Estimated by a model fitted to DFT

surrogate DFT-HSE06 predicts that a defect pair of the oxygen self-interstitial and a bromine-for-oxygen substitution in m-HfO₂ has an association energy (Br_O⁺ + Oᵢ⁰ ⇌ (Br_O-Oᵢ)⁺, energy released on pairing) of 0.65 eV.